## LaPb₃ deposited on BeTe(001)
ML-r2SCAN with HSE06 band edges results
remark: this method failed a lab check
n-type SBH: 1.49 eV

## NiAs₂ deposited on Ge(111)
ML-r2SCAN with HSE06 band edges results
remark: this method failed a lab check
n-type SBH: 0.64 eV

## Zn on diamond(001)
ML-r2SCAN with HSE06 band edges results
remark: this method failed a lab check
n-type SBH: 4.66 eV

## W2B on InAlP2(001)
ML-r2SCAN with HSE06 band edges results
remark: this method failed a lab check
n-type SBH: 1.03 eV

## YPb2 on 4H-SiC(0001)
ML-r2SCAN with HSE06 band edges results
remark: this method failed a lab check
n-type SBH: 1.35 eV

## ZrC deposited on In₂AsP(001)
ML-r2SCAN with HSE06 band edges results
remark: this method failed a lab check
n-type SBH: -0.23 eV

## Zr₅Ge₃ deposited on InP(110)
ML-r2SCAN with HSE06 band edges results
remark: this method failed a lab check
n-type SBH: 0.31 eV

## WIr3 on H-terminated diamond(110)
ML-r2SCAN with HSE06 band edges results
remark: this method failed a lab check
n-type SBH: 4.90 eV

## ZrVSi deposited on ZnTe(110)
ML-r2SCAN with HSE06 band edges results
remark: this method failed a lab check
n-type SBH: 0.94 eV

## OsB₂ deposited on 4H-SiC(0001)
ML-r2SCAN with HSE06 band edges results
remark: this method failed a lab check
n-type SBH: 1.68 eV

## AuGa₂ deposited on ZnSe(110)
ML-r2SCAN with HSE06 band edges results
remark: this method failed a lab check
n-type SBH: 0.92 eV

## TaPd₂ deposited on BP(110)
ML-r2SCAN with HSE06 band edges results
remark: this method failed a lab check
n-type SBH: 1.31 eV